56.4SiO₂-24.2B₂O₃-10.1La₂O₃-9.4GeO₂ glass (mol%) / ML-r2SCAN with HSE06's shift (remark: a learned potential made the glass; this method failed a lab check) / predicted Tauc gap: 6.52 eV
P₁₃Ge₁₃S₅₈Te₁₆ glass / ML-r2SCAN with HSE06's shift (remark: a learned potential made the glass; this method failed a lab check) / predicted Tauc gap: 1.56 eV
Hf₀.₃₇Ge₀.₃₆Mg₀.₁₇Nb₀.₁O₀.₈₄₄N₀.₆₉₁ glass / ML-r2SCAN with HSE06's shift (remark: a learned potential made the glass; this method failed a lab check) / predicted Tauc gap: 3.29 eV
Ge₉Se₅₇Te₃₄ glass / ML-r2SCAN with HSE06's shift (remark: a learned potential made the glass; this method failed a lab check) / predicted Tauc gap: 0.95 eV
As₂₅Te₇₅ glass / ML-r2SCAN with HSE06's shift (remark: a learned potential made the glass; this method failed a lab check) / predicted Tauc gap: 0.62 eV
94.7TeO₂-5.3Nb₂O₅ glass (mol%) / ML-r2SCAN with HSE06's shift (remark: a learned potential made the glass; this method failed a lab check) / predicted Tauc gap: 3.53 eV
Ge₁₈Se₆₅Te₁₇ glass / ML-r2SCAN with HSE06's shift (remark: a learned potential made the glass; this method failed a lab check) / predicted Tauc gap: 1.33 eV
65.8HfO₂-18.8Al₂O₃-15.4La₂O₃ glass (mol%) / ML-r2SCAN with HSE06's shift (remark: a learned potential made the glass; this method failed a lab check) / predicted Tauc gap: 5.67 eV
50.4Al₂O₃-49.6ZrO₂ glass (mol%) / ML-r2SCAN with HSE06's shift (remark: a learned potential made the glass; this method failed a lab check) / predicted Tauc gap: 5.49 eV
77.3SnO₂-14.7In₂O₃-8Ga₂O₃ glass (mol%) / ML-r2SCAN with HSE06's shift (remark: a learned potential made the glass; this method failed a lab check) / predicted Tauc gap: 2.23 eV
Hf₀.₅₂Al₀.₂₇Si₀.₂₁O₁.₂₈₈N₀.₃₈₅ glass / ML-r2SCAN with HSE06's shift (remark: a learned potential made the glass; this method failed a lab check) / predicted Tauc gap: 4.30 eV
amorphous Si87Ba7Y6 oxide / ML-r2SCAN with HSE06's shift (remark: a learned potential made the glass; this method failed a lab check) / predicted Tauc gap: 6.75 eV
Sb₂₈In₁₄Te₅₈ glass / ML-r2SCAN with HSE06's shift (remark: a learned potential made the glass; this method failed a lab check) / predicted Tauc gap: 0.72 eV
Hf₀.₅₅Al₀.₄₅O₀.₉₄₄N₀.₅₅₄ glass / ML-r2SCAN with HSE06's shift (remark: a learned potential made the glass; this method failed a lab check) / predicted Tauc gap: 3.82 eV
amorphous W96Te4 oxide / ML-r2SCAN with HSE06's shift (remark: a learned potential made the glass; this method failed a lab check) / predicted Tauc gap: 3.89 eV
amorphous Ta44Hf29La27 oxide / ML-r2SCAN with HSE06's shift (remark: a learned potential made the glass; this method failed a lab check) / predicted Tauc gap: 5.00 eV
amorphous La53Ni42Ta5 oxide / ML-r2SCAN with HSE06's shift (remark: a learned potential made the glass; this method failed a lab check) / predicted Tauc gap: 4.24 eV
amorphous Si61La32Hf7 oxide / ML-r2SCAN with HSE06's shift (remark: a learned potential made the glass; this method failed a lab check) / predicted Tauc gap: 6.40 eV
Ge₃₈As₉Te₅₃ glass / ML-r2SCAN with HSE06's shift (remark: a learned potential made the glass; this method failed a lab check) / predicted Tauc gap: 0.44 eV
32.6La₂O₃-58.2TiO₂-9.2Y₂O₃ glass (mol%) / ML-r2SCAN with HSE06's shift (remark: a learned potential made the glass; this method failed a lab check) / predicted Tauc gap: 4.61 eV
Hf₀.₅₈Al₀.₄₂O₀.₇₃₃N₀.₇₀₄ glass / ML-r2SCAN with HSE06's shift (remark: a learned potential made the glass; this method failed a lab check) / predicted Tauc gap: 3.58 eV
Sb₂₂As₂₀Ge₁₂Te₄₆ glass / ML-r2SCAN with HSE06's shift (remark: a learned potential made the glass; this method failed a lab check) / predicted Tauc gap: 0.58 eV
non-crystalline Ge₂₀Si₁₂Zr₆₈ / ML-r2SCAN with HSE06's shift (remark: a learned potential made the glass; this method failed a lab check) / predicted Tauc gap: 2.80 eV
amorphous Si51Se36Te13 / ML-r2SCAN with HSE06's shift (remark: a learned potential made the glass; this method failed a lab check) / predicted Tauc gap: 1.68 eV